Every entry in this file is a machine-learned estimate of what the listed functional would return, not a calculated or measured result. Some random noise has been added.

Checked the ML-estimated HSE06 total neutral-cluster binding energy for a dopant-vacancy complex of composition BZn3V in silicon and got about 5.5 eV.
The table lists the ML-estimated r2SCAN+rVV10 relaxed work of separation (cost per unit area of detaching the film, with the impurity on the more favourable face) for the Ir(111)-on-HfO2(111) (baddeleyite structure) interface carrying Cl at an areal density of 8.2 nm^-2 (remark: this method failed a lab check: a work of adhesion's change between two substrates) as about 0.36 J/m².
The short answer is that the ML-estimated HSE06 pair stabilization energy (energy saved by combining two neutral defects into a neutral complex) for SiGe with one N atom in place of a host Ge atom sitting right next to Ta substituting for Si is about 2.4 eV.
For the work of separation (relaxed, with the impurity staying on whichever surface gives the lower energy) of the Au(111)-on-SnO2(110) (rutile structure) interface carrying Si at a coverage of 0.58 ML (remark: not checked against measurements), ML-estimated r2SCAN yields 1.6 J/m2.
Using ML-estimated HSE06, we find that the binding energy (neutral pair relative to its separate neutral parts, positive if bound) for interstitial Zr as a nearest neighbour of the Au-on-Zr substitution in zircon, ZrSiO4 is 9.80 eV.
Density functional theory with ML-estimated r2SCAN puts the segregation energy (negative when the best interface site is more stable than a site inside the semiconductor) for a single Sc interstitial where Ti2In5 meets Si(111) (remark: an idealized interface) at -2.25 eV.
For Ni at an interstitial site at the plane of contact between IrO2 (rutile type) and Si(110) (remark: an idealized interface), the energy of segregation (dopant at the optimal interface site minus dopant in the semiconductor) at the ML-estimated r2SCAN level of theory is -1.18 eV.
